Rough figures, taken from calculations and perturbed at random

## monoclinic HfO2 (space group P21/c), extra, interstitial H atom beside C in place of one O atom
approximate HSE06 results
ε(+3/+1) above the valence band maximum: 2.81 eV

## monoclinic ZrO2 (space group P21/c), Al_Zr-F_O pair
approximate HSE06 results
binding energy associated with Al_Zr(-1) + F_O(+1) → Al_Zr–F_O(0): 0.47 eV

## C (space group Fd-3m), S occupying one C site immediately neighbouring one As atom in place of a host C atom
approximate HSE06 results
remark: As_C–S_C(0) has rearranged away from the named sites; the host may rearrange around As_C–S_C(0); As_C–S_C(-1) has rearranged away from the named sites; the host may rearrange around As_C–S_C(-1)
transition level below conduction band (0/-1): 2.42 eV

## cubic GaAs, B_Ga-Mg_Ga complex
approximate HSE06 results
binding energy, neutral complex from neutral partners: 0.18 eV